Approximate values: calculated results with some random noise added.

The approximate r2SCAN+rVV10 with HSE06 band edges data give the conduction band lineup (HgI2 measured from GaS) for a HgI2/GaS heterobilayer as -0.63 eV.
The approximate r2SCAN+rVV10 with HSE06 band edges value of the conduction band lineup (PdS2 measured from WSe2) for a PdS2/WSe2 heterobilayer is -0.34 eV.
We consider a PbO/Bi2Te2S heterobilayer, for which the approximate r2SCAN+rVV10 with HSE06 band edges conduction band lineup (PbO measured from Bi2Te2S) is 2.44 eV.
Within approximate r2SCAN+rVV10 with HSE06 band edges, the conduction band lineup (phosphorene measured from GaSe) for phosphorene on GaSe comes to -0.58 eV.
As for GeSe on SnS2 (remark: unreliable, as it has next to no gap), the conduction band lineup (GeSe measured from SnS2) with approximate r2SCAN+rVV10 with HSE06 band edges comes out at about 1.66 eV.
Entry for a MoSe2/GaS heterobilayer: approximate r2SCAN+rVV10 with HSE06 band edges conduction band lineup (MoSe2 measured from GaS) = about -0.36 eV.
Within the approximate r2SCAN+rVV10 with HSE06 band edges approximation, the conduction band lineup (MoTeSe measured from MoSSe) for a MoTeSe/MoSSe heterobilayer takes the value about -0.88 eV.
For a system consisting of a GeH/PtSTe heterobilayer, the approximate r2SCAN+rVV10 with HSE06 band edges conduction band lineup (GeH measured from PtSTe) is about 0.66 eV.
In the case of MoO3 on WSi2N4 (remark: unreliable, as it has next to no gap), the conduction band lineup (MoO3 measured from WSi2N4) from approximate r2SCAN+rVV10 with HSE06 band edges is about -1.6 eV.
The table lists the approximate r2SCAN+rVV10 with HSE06 band edges conduction band lineup (WTeS measured from arsenene) for a WTeS/arsenene heterobilayer as -0.65 eV.
Within the approximate r2SCAN+rVV10 with HSE06 band edges approximation, the conduction band lineup (PtTeSe measured from MoTe2) for a PtTeSe/MoTe2 heterobilayer takes the value -0.9 eV.
Approximate r2SCAN+rVV10 with HSE06 band edges predicts the conduction band lineup (YOI measured from LaOBr) for an YOI/LaOBr heterobilayer to be about 0.22 eV.
Question: For MoO3 on PtO2, what is the conduction band lineup (MoO3 measured from PtO2) in approximate r2SCAN+rVV10 with HSE06 band edges? Answer: about -1.38 eV.
